Note: every value here is a machine-learned estimate of the named method's result; none was calculated or measured. Some random noise has been added.

Modelling hexagonal La2O3 with Cd at a site normally held by La sitting right next to one Te atom in place of a host O atom with ML-HSE06, one finds that the binding energy (energy released when two neutral defects form a neutral pair) is 1.4 eV.
The ML-HSE06 functional places the binding energy (drop in energy from two distant neutral defects to one neutral pair) for a pair of adjacent defects in SiGe comprising Ca at a site normally held by Si and O at a site normally held by Si at 2.7 eV.
The ML-HSE06 value of the complex binding energy (sum of the two neutral formation energies minus that of the neutral pair) for a pair of adjacent defects in SnO2 (P42/mnm) comprising an interstitial Ag atom and the Zn_i defect is about 0.4 eV.
Estimated bulk-to-interface segregation energy for a single Sb atom replacing Si at the interface that Si(110) forms with Cd (hcp) (remark: an idealized interface) (ML-r2SCAN): -1.36 eV.
The predicted pair binding energy for Mg occupying one Ce site with one Mo atom in an interstitial position as its nearest neighbour in CeO2 (remark: all defects neutral), using ML-HSE06, is about 3.5 eV.
[ML-HSE06] The defect-pair binding energy (all species neutral, positive for attraction) for the H_O substitutional defect as a nearest neighbour of Ru occupying one Ge site in quartz-type GeO2 is 1.70 eV.
According to ML-HSE06, the pair binding strength (energy by which the neutral pair lies below its separate neutral constituents) for one Hf atom in an interstitial position next to Br occupying one O site in MgO equals 0.5 eV.
With exchange and correlation described by ML-HSE06, the pairing energy (isolated neutral defects minus neutral pair, positive if bound) for the 1NN complex of B occupying one Si site with Sb on the O sublattice in α-quartz SiO2 is 2.8 eV.
Result for P occupying one Si site in the interfacial region of Pt2Sn3/Si(110) (remark: an idealized interface), ML-r2SCAN level, interfacial segregation energy: -1.1 eV.
The predicted pair binding energy for Hf0.5Zr0.5O2 in hafnia's polar orthorhombic form, with Hf and Zr in alternate (001) planes with Sb substituting for O sitting right next to a single Na atom replacing Zr (remark: all defects neutral), using ML-HSE06, is 5.8 eV.
For BN (P63/mmc) containing the Ni-on-B substitution and the B vacancy as nearest neighbours, the binding energy (drop in energy from two distant neutral defects to one neutral pair) expected from ML-HSE06 is about 3.5 eV.
In the ML-HSE06 description of zircon, ZrSiO4 containing a single Bi atom replacing O and Sb on the Zr sublattice as nearest neighbours, the binding energy (cost of moving the two defects far apart, all species neutral) is 5.18 eV.
